Estimates for ideal, clean interfaces

Calculations on a bcc Ta(110)/rhombohedral BaTiF6(11-20) junction with surrogate r2SCAN+rVV10 (remark: this method failed a lab check: work of separation) yield a work of separation of 0.86 J/m².